According to ML-r2SCAN and r2SCAN+rVV10, Ba9Sr3Sb10 (Fmm2) has an ε(0) of 18.1.
At the ML-r2SCAN level, rhombohedral Ca4P3 (calcium phosphide) (R-3m) shows a compression modulus of 46.7 GPa.
According to ML-r2SCAN+rVV10 with HSE06 band edges, Pm-3m ScPt3(100) on F-43m ScPdSb(100) (remark: this method failed a lab check) has an n-type Schottky barrier of 0.56 eV.
At the ML-r2SCAN level, Ga2TiIr2O8 (P4bm) shows an electron effective mass m* of 2.50 m0.
At the ML-r2SCAN+rVV10 with HSE06 band edges level, R3m GeTe (11-20) on top of Fm-3m PbSe (100) shows a valence band lineup (film measured from the substrate) of 0.28 eV.
According to ML-r2SCAN with HSE06 band edges, Zr2Ag in contact with H-terminated diamond (110) (remark: this method failed a lab check) has an n-type Schottky barrier of 4.78 eV.
According to ML-r2SCAN, the (100) surface of Au (Im-3m) has a workfunction of 5.03 eV.
At the ML-r2SCAN+rVV10 level, Ba8Pd2Cu (C2/m) shows a shear modulus of 5.6 GPa.
At the ML-r2SCAN level, orthorhombic Ta2Nb2TlS6 (tantalum niobium thallium sulfide) (Pnma) shows a compression modulus of 78 GPa.
At the ML-HSE06 level, orthorhombic CaGaCrO4 (calcium gallium chromium oxide) (Imma) shows an ε∞ of 3.70.
According to ML-r2SCAN, rhombohedral magnesium zirconate (MgZrO3) (R3c) has a r2SCAN-BTE orientationally averaged lattice thermal conductivity at room temperature in the isotopically pure limit of 10.9 W/m·K.
According to ML-rev-vdW-DF2, orthorhombic Ti4VB2S2 (Cmce) has a formation enthalpy of -1.12 eV/atom.
At the ML-r2SCAN level, cubic nickel orthotitanate (Ni2TiO4) (Fd-3m) shows an ε(0) of 11.3.
At the ML-r2SCAN+rVV10 with HSE06 band edges level, a Pm-3m HfIr3 (111) contact on F-43m GaSb (110) (remark: this method failed a lab check) shows an n-type Schottky barrier of 0.32 eV.
At the ML-r2SCAN+rVV10 level, the (001) surface of NaCoGa6 (P4/mmm) shows a workfunction of 3.35 eV.
At the ML-r2SCAN level, tetragonal Hf3Ga6Te4S3 (I4/mmm) shows a shear modulus of 26.2 GPa.
At the ML-r2SCAN level, ScTaW2C4 (R-3m) shows a compression modulus of 318 GPa.
According to ML-r2SCAN with HSE06 band edges, H in an interstitial position (H_i) in monoclinic Ti3O3N2 (Cm) (growth conditions giving the lowest defect formation energy) (remark: further charges may be stable) has a defect formation energy at mid-gap of 0.20 eV.
According to ML-HSE06 + SOC, In0.6875Ga0.3125As/Al0.4375Ga0.5625As on InP(110) (remark: this method failed a lab check) has a conduction band lineup (second layer measured from the first layer) of 0.51 eV.
At the ML-r2SCAN+rVV10 level, glassy Fe0.14Si0.43C0.33H0.1 (ρ = 2.603 g/cm³) (remark: a learned potential made the glass) shows a formation energy of 0.13 eV/atom.
At the ML-r2SCAN level, Cr3Pt5 (Cmmm) shows an estimated energy gap of 0.00 eV.
According to ML-r2SCAN+rVV10, Fe (110)/ScPO4 (100) (remark: this method failed a lab check) has an ideal work of separation of 0.97 J m⁻².
According to ML-r2SCAN, the (110) surface plane of tetragonal intermetallic Ti4Fe5Pd2 (I4/mcm) has a *OOH adsorption energy ΔE from r2SCAN of 1.65 eV.
According to ML-r2SCAN+rVV10, triclinic C5H8NO8PSr2 (P-1) has a formation enthalpy of -1.35 eV/atom.